## Ag2ZnPtS4 (C2/m, monoclinic), H(i)
ML-r²SCAN+rVV10 with HSE06 band edges results
remark: further charges may be stable
(+/0) thermodynamic transition level above the valence band edge: 0.99 eV

## CuAu3ZnGa (P21/m), (101) surface
ML-r²SCAN results
specific surface energy: 0.85 J/m²

## ZnxCd1−xSe (x = 0.375)–Si1−xGex (x = 0.78125) heterointerface (substrate: Si0.71875Ge0.28125(001))
ML-HSE06+SOC results
remark: this method failed a lab check
conduction band offset (Si0.21875Ge0.78125 relative to Zn0.375Cd0.625Se): 0.43 eV

## ScAsSb (P4/nmm, tetragonal), (001) surface
an ML model of the study of adsorption in HSE06+D4 (starting from r²SCAN's structures) results
O* adsorption energy ΔE_ads (hybrid DFT, HSE06+D4): 0.05 eV

## TiTaBi (P4/nmm, tetragonal)
ML-r²SCAN results
predicted band gap Eg: 0.00 eV

## InGaAs2(001) with a CaAu5 overlayer
ML-r²SCAN results
interfacial energy: 0.17 J/m²

## InxGa1−xP (x = 0.3125)–GaAs1−xSbx (x = 0.25) heterointerface (substrate: Ge(001))
ML-HSE06+SOC results
remark: this method failed a lab check
valence band offset (In0.3125Ga0.6875P relative to GaAs0.75Sb0.25): -0.74 eV

## Hf6Se (P2221, orthorhombic), (121) surface
ML-r²SCAN results
specific surface energy: 1.80 J/m²

## melt-quenched amorphous Si–Se–S (44 at.% Si, 29 at.% Se and 27 at.% S)
ML-r²SCAN+D3 results
remark: a learned potential made the glass
predicted electronic band gap ignoring tail states: 2.25 eV

## CoPd (Cmcm, orthorhombic), (010) surface
ML-RPBE results
adsorption energy of atomic chlorine at the GGA-RPBE level: -0.68 eV

## H-terminated diamond(110) with a VIr overlayer
ML-r²SCAN with HSE06 band edges results
remark: this method failed a lab check
barrier height ΦBn: 4.76 eV

## Nb5Pt3C (P63/mcm, hexagonal), (11-21) surface
ML-r²SCAN results
specific surface energy: 2.44 J/m²

## RhAg4 (I4/m, tetragonal), (110) surface
ML-r²SCAN+rVV10 results
work function φ: 4.35 eV

## melt-quenched amorphous Al–As–Te (7 at.% Al, 22 at.% As and 71 at.% Te)
ML-r²SCAN+D3 results
remark: a learned potential made the glass
ΔE_form: 0.05 eV per atom

## phosphorus in aluminum at 400 K
ML-r²SCAN results
free energy of grain boundary segregation: -0.63 eV

## AgMg2AlS4 (I-42m, tetragonal)
ML-HSE06 results
predicted band gap Eg: 3.62 eV